ML-r²SCAN+rVV10 gives triclinic C13H10N2O6W (space group P-1, #2) a CBM effective mass of 6 m_e.
ML-r²SCAN predicts that a neutral missing I atom in triclinic Cs4Rb2Tl3In3I6F12 (space group P-1, #2) (I-rich limit) has a defect formation energy of 2.5 eV.
ML-r²SCAN predicts that amorphous Fe66B19Si11Mo4 (remark: a learned potential made the glass) has a formation energy per atom of 0.0 eV per atom.
ML-r²SCAN predicts that trigonal Rb3Mg2ZnF9 (space group P-3m1, #164) has a CBM effective mass of 0.5 m_e.
ML-r²SCAN+rVV10 predicts that the (111) surface of monoclinic Y2Ni2Ge (space group C2/c, #15) has a WF of 3.3 eV.
ML-r²SCAN+rVV10 predicts that a neutral missing Pd atom in tetragonal SrYbSb4Pd2 (space group P4/nmm, #129) (Pd-rich limit) has a defect formation energy of 1.3 eV.
ML-r²SCAN+U gives monoclinic Ba3Ca6Cr4O17 (space group Pm, #6) a CBM effective mass of 19 m_e.
ML-r²SCAN+U predicts that tetragonal erbium niobate (space group I4_1/amd, #141) has a bulk modulus B of 146 GPa.
ML-r²SCAN+rVV10 predicts that orthorhombic red lead (space group Pca2_1, #29) has a formation enthalpy of -1.2 eV per atom.
ML-r²SCAN gives the (001) surface of orthorhombic AuBF4 (space group Pnma, #62) (from the bulk band edges) a valence band maximum below the vacuum level of 7.3 eV.
ML-r²SCAN+rVV10 with HSE06 band edges predicts that the CdSb-type ZnAs(100)/orthorhombic PtF4(110) interface has a valence band offset ΔEv (positive if lower in PtF4) of 1.8 eV.
ML-r²SCAN+U gives cubic EuPuZrTiO6 (space group F-43m, #216) a predicted Eg of 0.1 eV.
ML-HSE06+SOC gives InP0.8125Sb0.1875/InAs0.5P0.5 on InP(001) (remark: this method failed a lab check) a valence band offset ΔEv (positive if lower in InAs0.5P0.5) of 0.2 eV.
ML-r²SCAN gives RhPb2 on Ge(111) an interfacial energy of 0.3 J/m².
ML-r²SCAN+rVV10 with HSE06 band edges gives 1L-phosphorene supported on In(101) (remark: this method failed a lab check) a φBn of 0.3 eV.
ML-r²SCAN with HSE06 band edges predicts that YIr2 on InGaAs2(110) (remark: this method failed a lab check) has a φBn of -0.2 eV.
ML-r²SCAN+rVV10 gives amorphous hafnium lanthanum silicon oxide (Hf0.76La0.12Si0.12O1.94) (remark: a learned potential made the glass) a mass density of 8.2 g/cc.
ML-r²SCAN+rVV10 gives amorphous Sb29Ge17Se41Te13 (remark: a learned potential made the glass) a Young's modulus of 22 GPa.
ML-r²SCAN+rVV10 predicts that CdMnSnS4 (space group Cmc21) has a formation enthalpy of -0.7 eV per atom.
ML-r²SCAN+rVV10 predicts that bilayer NbTe2Cl2 (remark: this method failed a lab check) has a W_sep of 0.25 J/m².
ML-r²SCAN+rVV10 with HSE06 band edges gives orthorhombic KO(010) with a cubic RhSi(110) overlayer (remark: this method failed a lab check) a φBn of 2.8 eV.
ML-r²SCAN and PBEsol+U gives Sc11Nb3O24 (space group P1) an εs of 30.
ML-r²SCAN with hybrid band edges predicts that an a-Sc0.9Sn0.1O0.94N0.4 gate dielectric on GaN (remark: a learned potential made the glass; this method failed a lab check) has an electron barrier height of 0.8 eV.
ML-r²SCAN+rVV10 gives tetragonal HYMo2O8 (space group I-4, #82) a shear modulus μ of 43 GPa.